Surrogate-model predictions

[estimated r2SCAN+rVV10] cubic ScAl3(100)/tetragonal Hf3Te2(001): work of interfacial separation = 0.72 J m-2